Properties predicted by machine learning for possibly hypothetical materials.

At the ML-r²SCAN+rVV10 level, MoRb2Se4(101) surface in Pnma (from the bulk band edges) shows an E_vac − E_VBM of 5.1 eV. According to ML-r²SCAN+rVV10, AlZn6AgTe2S6(001) surface in Cm (from the bulk band edges) has an E_vac − E_VBM of 5.6 eV. According to ML-r²SCAN, CrAl2SbTeS(100) surface in Fdd2 (from the bulk band edges) has an E_vac − E_VBM of 5.0 eV. According to ML-r²SCAN, Cs4OI2(001) surface in P21/c (from the bulk band edges) has an E_vac − E_VBM of 2.7 eV. According to ML-r²SCAN+rVV10, SbAs3S6(10-2) surface in P21/m (from the bulk band edges) has an E_vac − E_VBM of 5.4 eV. According to ML-r²SCAN, BeMg3S4(110) surface in Pmn21 (from the bulk band edges) has an E_vac − E_VBM of 6.7 eV. At the ML-r²SCAN level, the (100) surface of MnSnGeO6 in P42nm (from the bulk band edges) shows an E_vac − E_VBM of 8.1 eV. According to ML-r²SCAN+rVV10, the (100) surface of In7BAs8S32 in P-4 (from the bulk band edges) has an E_vac − E_VBM of 6.5 eV. According to ML-r²SCAN, Ta3AgO8(101) surface in Ibam (from the bulk band edges) has an E_vac − E_VBM of 7.2 eV. At the ML-HSE level, V2Ta3Li2Ba2O15(101) surface in P21/c (from the bulk band edges) shows an E_vac − E_VBM of 6.2 eV. At the ML-r²SCAN level, Au2BaO4(110) surface in I41/a (from the bulk band edges) shows an E_vac − E_VBM of 5.5 eV. At the ML-r²SCAN+rVV10 level, C3H2AgN3O2(011) surface in P21/c (from the bulk band edges) shows an E_vac − E_VBM of 5.8 eV. According to ML-HSE, Mo2Bi6O15(10-1) surface in P21 (from the bulk band edges) has an E_vac − E_VBM of 6.7 eV. At the ML-HSE level, Ta4SnSr6O18(10-11) surface in R-3m (from the bulk band edges) shows an E_vac − E_VBM of 6.5 eV. At the ML-HSE level, C6H4Cl3CsNp2O3(010) surface in P21/m (from the bulk band edges) shows an E_vac − E_VBM of 5.5 eV. According to ML-HSE, ScAgCdTe3(001) surface in P21/m (from the bulk band edges) has an E_vac − E_VBM of 5.3 eV.